Estimates, from a fitted model

# ML-estimated heat of formation [eV/at.]
CuBr2O6, -0.17
YbHf2Ti2BrO9, -3.44
ordered Si0.5Sn0.5O2, -2.50
CeAs2 (P21/c), -1.14
Li2SeO3, -1.77
BeCu0.1S0.9O4, -2.05
In4SnO7, -1.80
CeRh4, -0.47